| compound | functional | remark | work of separation [J m⁻²] |
|---|---|---|---|
| Pm-3m TbMg(110) on P3121 AlAsO4(0001) | ML-r2SCAN+rVV10 | this method failed a lab check | 3.36 |
| I41/amd Sn(100) on Fm-3m CsF(110) | ML-r2SCAN+rVV10 | this method failed a lab check | 0.35 |
| orthorhombic InOF (011) on rhombohedral Al2O3 (0001) | ML-r2SCAN+rVV10 | this method failed a lab check | 1.56 |
| cubic Al (100) on cubic GaP (110) | ML-r2SCAN+rVV10 | this method failed a lab check | 1.11 |
| rhombohedral Al2O3 (0001) on orthorhombic TiGe2 (001), fit 4 | ML-r2SCAN+rVV10 | this method failed a lab check | 1.43 |
| cubic Mo (100) on cubic TbN (100) | ML-r2SCAN+rVV10 | this method failed a lab check | 2.44 |
| cubic NaCl (110) on hexagonal InGaO3 (11-20) | ML-r2SCAN+rVV10 | this method failed a lab check | 0.82 |
| hexagonal AlB2 (10-11) on tetragonal SnO (001) | ML-r2SCAN+rVV10 | this method failed a lab check | 0.64 |